Estimates, from a fitted model

# ML-estimated forbidden gap [eV]; ML-estimated coefficient of thermal expansion [10⁻⁶/K]
CaMg2P2: 2.15, 13
ScAsO4: 5.57, 6.1
Tl2Re2Se5: 0.61, 15
Mn0.05Fe0.95CuO2: 1.29, 7.0
Ag2Hg3SiS6: 1.91, 10
AsSe2NO7: 3.97, 19
Li0.1194Ag1.8706Te: 0.52, 21
La0.96Pr0.04ClO: 5.52, 16
YbScO3: 4.30, 8
CsBe4As3: 1.38, 17
Rb2AgBiCl6: 2.67, 24
Cs5Zr2F13: 8.62, 28
Ga0.51Sb1.49Te0.06: 0.60, 11
Cd3Ru2GeO10: 0.89, 8
Ag2MgSe4Si: 2.50, 6.9
NaH6BrO7: 4.85, 37
EuIn3Fe4O12: 2.01, 7.8
Cs2NaGeCl6: 3.22, 33
Sn3AsO4F3: 3.40, 20
KZn2BiBr2O3: 3.79, 20
KSbIn2S6: 2.18, 17
Sr0.8Ba0.2GeO3: 4.63, 10
NaRb2YI6: 3.70, 36
LiAlMo2S8: 2.05, 15
Cs0.1Na0.4GePb1.75S4: 2.07, 17
Y2MnGaO6: 1.97, 9
Cs2Eu2HfPb2F14: 3.25, 20
Ho10Se14O: 1.93, 11
Cs2AgBiCl1.98O0.02Br4: 2.41, 25
YMnAsI: 1.21, 16
Er0.9Al0.1In3S6: 1.47, 12
ZnAg2Ge2S5: 2.34, 9